Estimated by a model fitted to DFT

Calculations on Fm-3m Co2MnSn(100) on Fm-3m Cu(110) with ML-predicted r2SCAN+rVV10 yield an ideal work of separation (W$_{sep}$) of 3.6 J/m². With ML-predicted r2SCAN+rVV10, we obtain for a film of wurtz-stannite AgCd$_2$GaS$_4$ (110) on triclinic HfZrO$_4$ (101) [baddeleyite (-101)] an ideal work of separation (W$_{sep}$) of 0.7 J/m². Calculations on a film of orthorhombic BaPd (010) on cubic Bi$_4$Si$_3$O$_{12}$ (100) with ML-predicted r2SCAN+rVV10 (remark: this method failed a lab check: work of separation) yield an ideal work of separation (W$_{sep}$) of 1.6 J/m². With ML-predicted r2SCAN+rVV10, we obtain for a film of hexagonal AlB$_2$ (10-11) on rhombohedral Sb$_2$TeSe$_2$ (0001) (remark: this method failed a lab check: work of separation) an ideal work of separation (W$_{sep}$) of 0.4 J/m². With ML-predicted r2SCAN+rVV10, we obtain for a film of hexagonal Cr$_2$AlC (10-10) on cubic ErSb (100) an ideal work of separation (W$_{sep}$) of 1.3 J/m². With ML-predicted r2SCAN+rVV10, we obtain for zircon-type YPO$_4$ (100) with an In (101) overlayer (remark: this method failed a lab check: a work of adhesion's change between two substrates) a separation work of 0.5 J/m². With ML-predicted r2SCAN+rVV10, we obtain for a film of orthorhombic perovskite SrRuO$_3$ (010) on CsCl-type NdCd (100) an ideal work of separation (W$_{sep}$) of 5.4 J/m². Calculations on a film of cubic BaSnO$_3$ (110) on cubic NaCl (100) with ML-predicted r2SCAN+rVV10 yield an ideal work of separation (W$_{sep}$) of 0.5 J/m². With ML-predicted r2SCAN+rVV10, we obtain for a film of cubic ScPt$_3$ (100) on orthorhombic NiGe (001) an ideal work of separation (W$_{sep}$) of 3.3 J/m². Calculations on a film of β-Mo$_2$N (100) on monoclinic HfTe$_3$ (001) with ML-predicted r2SCAN+rVV10 yield an ideal work of separation (W$_{sep}$) of 1.4 J/m². Calculations on Ir(001) on GaN(11−20) (wurtzite structure) with ML-predicted r2SCAN+rVV10 (remark: this method failed its lab check) yield a separation work of 2.8 J/m². Calculations on a film of rhombohedral NaErS$_2$ (10-14) on tetragonal TeO$_2$ (100) with ML-predicted r2SCAN+rVV10 yield an ideal work of separation (W$_{sep}$) of 0.7 J/m². Calculations on a film of tetragonal Sn (100) on tetragonal CuAlSe$_2$ (101) with ML-predicted r2SCAN+rVV10 (remark: this method failed a lab check: work of separation) yield an ideal work of separation (W$_{sep}$) of 0.6 J/m². With ML-predicted r2SCAN+rVV10, we obtain for a film of tetragonal Mo$_5$Si$_3$ (110) on cubic Ag$_2$O (100) (remark: this method failed a lab check: work of separation) an ideal work of separation (W$_{sep}$) of 4 J/m². With ML-predicted r2SCAN+rVV10, we obtain for a film of bcc Li (110) on hexagonal Pt$_2$Si$_3$ (10-10) an ideal work of separation (W$_{sep}$) of 2.2 J/m². Calculations on a film of tetragonal Ti$_4$O$_5$ (100) on WC-type MoP (10-10) with ML-predicted r2SCAN+rVV10 yield an ideal work of separation (W$_{sep}$) of 2.7 J/m². With ML-predicted r2SCAN+rVV10, we obtain for α-MoB-type MoB (110) with an AgMg (110) overlayer (remark: this method has passed no lab check, and failed one on pairs that react) a separation work of 2.5 J/m². Calculations on a film of body-centered tetragonal In (101) on rhombohedral AgScO$_2$ (0001) with ML-predicted r2SCAN+rVV10 (remark: this method failed a lab check: work of separation) yield an ideal work of separation (W$_{sep}$) of 2.3 J/m². Calculations on Fm-3m TbAs(100) on I4/m Ti4O5(001) with ML-predicted r2SCAN+rVV10 yield an ideal work of separation (W$_{sep}$) of 1.5 J/m². With ML-predicted r2SCAN+rVV10, we obtain for Fm-3m Ac(100) on P4/mmm CoPt(001) an ideal work of separation (W$_{sep}$) of 3.2 J/m². Calculations on a film of α-Al (110) on cubic ZnAl$_2$O$_4$ (100) with ML-predicted r2SCAN+rVV10 (remark: this method failed a lab check: work of separation) yield an ideal work of separation (W$_{sep}$) of 2.3 J/m². With ML-predicted r2SCAN+rVV10, we obtain for a film of cubic TaN (100) on hexagonal NbB$_2$ (10-11) an ideal work of separation (W$_{sep}$) of 3.2 J/m². Calculations on a film of cubic BeS (110) on cubic Ge (111) with ML-predicted r2SCAN+rVV10 yield an ideal work of separation (W$_{sep}$) of 0.8 J/m². With ML-predicted r2SCAN+rVV10, we obtain for Fm-3m Rh(111) on Fm-3m Ca(100) an ideal work of separation (W$_{sep}$) of 2.8 J/m². With ML-predicted r2SCAN+rVV10, we obtain for a film of rhombohedral Bi$_3$Se$_4$ (0001) on β-Mg$_2$Si (111) (remark: this method failed a lab check: work of separation) an ideal work of separation (W$_{sep}$) of 0.7 J/m². With ML-predicted r2SCAN+rVV10, we obtain for a film of tetragonal AgInS$_2$ (101) on tetragonal AgGaSe$_2$ (101) an ideal work of separation (W$_{sep}$) of 0.8 J/m². With ML-predicted r2SCAN+rVV10, we obtain for a film of AuCu3-type TmIn$_3$ (110) on cubic SnF$_3$ (100) (remark: this method failed a lab check: work of separation) an ideal work of separation (W$_{sep}$) of 1.9 J/m². Calculations on a film of α-Al (110) on antiperovskite Ti$_3$AlC (100) with ML-predicted r2SCAN+rVV10 yield an ideal work of separation (W$_{sep}$) of 2.7 J/m². With ML-predicted r2SCAN+rVV10, we obtain for a film of tetragonal MoSi$_2$ (110) on orthorhombic ScGe (010) an ideal work of separation (W$_{sep}$) of 2.7 J/m². Calculations on P63/mmc Mg(10-11) on Fddd RuAl2(001) with ML-predicted r2SCAN+rVV10 (remark: this method failed a lab check: work of separation) yield an ideal work of separation (W$_{sep}$) of 2.1 J/m². Calculations on Pnma TiB(001) on P63/mmc Er(0001) with ML-predicted r2SCAN+rVV10 yield an ideal work of separation (W$_{sep}$) of 3.7 J/m². With ML-predicted r2SCAN+rVV10, we obtain for a film of orthorhombic Cu$_3$Sn (100) on rhombohedral InBO$_3$ (10-11) (remark: this method failed a lab check: work of separation) an ideal work of separation (W$_{sep}$) of 1 J/m².